Estimated by a model fitted to DFT

orthorhombic Ru2Si(010)/rosiaite-type PbSb2O6(10-11) by ML-predicted r2SCAN+rVV10 (remark: this method failed a lab check: work of separation) → work of separation 1.8 J/m²
hexagonal Ru(0001)/tetragonal V5Si3(101) by ML-predicted r2SCAN+rVV10 → work of separation 5.4 J/m²
orthorhombic La3TaO7(001)/cubic RbF(100) by ML-predicted r2SCAN+rVV10 → work of separation 0.5 J/m²
hexagonal Pt2B(0001)/trigonal PtSe2(0001) by ML-predicted r2SCAN+rVV10 → work of separation 1.1 J/m²